crystal	space group	case	theory	remark	result
Zr2GeO6	P-31m	-	ML-DFT-HSE06	-	formation energy -2.8 eV/atom
monoclinic ZnAgPO4	P21/c, no. 14	F-on-O substitution, growth conditions giving the lowest defect formation energy	ML-r2SCAN with HSE06 band edges	further charges may be stable	defect formation energy with EF halfway between the VBM and CBM 1.4 eV
amorphous Ta18.2Si9.8La2.8O69.2	-	-	ML-DFT-r2SCAN	a learned potential made the glass	per-atom formation energy -3.0 eV/atom
hexagonal InCu3	P63/mmc, no. 194	(10-12)-oriented surface	ML-DFT-r2SCAN	-	surface energy 1.2 J/m²
SrSe (100) (Fm-3m) contacted by CuAu3 (100) (Pm-3m)	-	-	ML-r2SCAN+rVV10 with HSE06 band edges	this method failed a lab check	electron Schottky barrier 1.1 eV
Hg0.3125Zn0.6875S0.375Te0.625/Al0.3125Ga0.6875As0.5Sb0.5 heterojunction on a (001) GaSb substrate	-	-	ML-HSE06+SOC	this method failed a lab check	valence-band offset (Hg0.3125Zn0.6875S0.375Te0.625 minus Al0.3125Ga0.6875As0.5Sb0.5) -0.4 eV
cubic CdLiN	F-43m, no. 216	(211)-oriented surface	ML-DFT-r2SCAN	-	surface energy 1.1 J/m²
Li4Al3Ge3O12Cl	P-43n	-	ML-DFT-r2SCAN	without LO-TO splitting	highest optical phonon frequency at Γ 911 cm^-1
amorphous Hf65Si23Al12 oxynitride with 8% N	-	-	ML-r2SCAN with HSE06's shift	a learned potential made the glass; this method failed a lab check	predicted optical gap E_opt from Tauc extrapolation 4.9 eV
orthorhombic InCu3BaS4	Ama2, no. 40	missing In atom, growth conditions giving the lowest defect formation energy	ML-r2SCAN with HSE06 band edges	further charges may be stable	defect formation energy with EF halfway between the VBM and CBM 0.7 eV
rhombohedral Gd2VGe4Pt4Rh	R3m, no. 160	-	ML-DFT-r2SCAN	-	formation energy -0.9 eV/atom
monoclinic PtFeTi2Ge2	Pm, no. 6	-	ML-DFT-r2SCAN	-	effective hole mass 2.1 m_0
monoclinic Ga3H6ClNO	P21/c, no. 14	-	ML-DFT-HSE06	-	predicted energy gap 3.8 eV
Sr2Mg(CO3)3	C2	-	ML-DD-r2SCANH	-	predicted energy gap 9.3 eV
rhombohedral Co12YSi6	R-3m, no. 166	neutral missing Si atom, Si-rich growth conditions	ML-DFT-r2SCAN	-	E_f 2.7 eV
monoclinic Be2MgS3	Cc, no. 9	Ge-on-S substitution	ML-DFT-HSE06	further charges may be stable	trap level Et − Ev (+1/0) 1.7 eV
orthorhombic TiTaSr	Imma, no. 74	Ti_i diffusion, path: the easiest	ML-r2SCAN on a learned potential's paths	-	diffusion barrier 0.5 eV
trigonal HfZrN	P3m1, no. 156	(10-13)-oriented surface	ML-DFT-PBEsol	-	surface energy 2.0 J/m²
monolayer WSi2N4 on 1T-TaS2	-	-	ML-r2SCAN+rVV10	-	work per unit area to rigidly separate the interface 0.3 J/m²
CdSe (0001)–PdSi interface	-	-	ML-r2SCAN with HSE06 band edges	this method failed a lab check	electron Schottky barrier 0.0 eV
CdTe (111)B (F-43m) with a LaAsTe (101) (Pnma) overlayer	-	-	ML-r2SCAN+rVV10 with HSE06 band edges	-	valence-band offset (LaAsTe minus CdTe) 0.4 eV
cubic Al4CaMg	F-43m, no. 216	-	ML-r2SCAN, quasi-harmonic to first order	-	mean linear thermal expansion coefficient at 300 K from r2SCAN 17 ×10⁻⁶ K⁻¹
amorphous GeSbSeS (atomic ratio Ge:Sb:Se:S = 13:37:41:9)	-	-	ML-r2SCAN+D3	a learned potential made the glass	predicted bandgap without tail states 1.4 eV
triclinic V7Ta2Li2O23	P1, no. 1	-	ML-r2SCAN+U+rVV10	-	εs 19